Properties predicted by machine learning for materials that may not exist (not calculations)

With ML-r²SCAN+rVV10 with HSE06 band edges, we obtain for cubic sodium bromide (100) on a monoclinic gadolinium tantalate (010) substrate (remark: 4f levels left out) a valence band offset ΔEv (positive if lower in GdTaO4) of 1.07 eV.
Calculations on a tantalum diselenide contact to monolayer tin selenide with ML-r²SCAN+rVV10 yield an unrelaxed separation energy per unit area of 0.42 J/m².
Calculations on amorphous Ni64Al36 oxynitride with 40% N with ML-r²SCAN+rVV10 (remark: a learned potential made the glass) yield a mass per unit volume of 4.55 g/cm³.
With ML-HSE06 + spin-orbit coupling, we obtain for the Si1−xGex (x = 0.28125)–Si1−xSnx (x = 0.03125) heterointerface, (001) orientation, at the in-plane lattice constant of Si0.375Ge0.625 (remark: this method failed a lab check) a valence band offset ΔEv (positive if lower in Si0.96875Sn0.03125) of 0.10 eV.
Calculations on a (1 0 0)-oriented surface of NaBiF4 [I4mm] (from the bulk band edges) with ML-r²SCAN yield an IP of 7.58 eV.
Calculations on a Li substitutional on Mg (Li_Mg) in AgMgVO4 [Pnma] with ML-r²SCAN with HSE06 band edges (remark: further charges may be stable) yield an acceptor level (0/-) above Ev of 0.82 eV.
Calculations on a VSn2/zinc oxide (10-10) stack with ML-r²SCAN with HSE06 band edges (remark: this method failed a lab check) yield an electron Schottky barrier of -0.13 eV.
With ML-r²SCAN, we obtain for amorphous Cu94Ca6 oxynitride with 17% N (remark: a learned potential made the glass) a low-frequency dielectric constant of 14.1.
Calculations on C17H19BrO [P-1] with ML-HSE yield an estimated band-gap energy of 4.21 eV.
With ML-r²SCAN, we obtain for Cs8Pb7ZnCl24 [P2] a high-frequency dielectric constant ε∞ (r2SCAN) of 3.44.
Calculations on Nb and W on each other's sites in NbW7 [P4/mmm] (charge: 0) with ML-r²SCAN yield a swap energy ΔE_swap for two nearby atoms of -0.03 eV.
With ML-r²SCAN+U on a learned potential's paths, we obtain for Fe vacancy (V_Fe) diffusion in columbite-(Fe) (FeNb2O6) (ion charge: 2, path: the easiest) a migration energy of 1.47 eV.
With ML-r²SCAN+rVV10, we obtain for cubic platinum (111) on a rhombohedral lanthanum aluminate (0001) substrate, coincidence cell 3 (remark: this method failed a lab check) an interface separation energy of 1.07 J/m².
With ML-r²SCAN, we obtain for CaBi(SbF4)F6 [P21/c] a compression modulus of 30.9 GPa.
With ML-r²SCAN+rVV10 with HSE06 band edges, we obtain for Pnma PtSi(011) on I4/mmm K2MgH4(001) (remark: this method failed a lab check) an electron Schottky barrier of 1.98 eV.
Calculations on the (0001) surface of BiAlTeO6 [P312] (from the bulk band edges) with ML-r²SCAN yield an IP of 5.24 eV.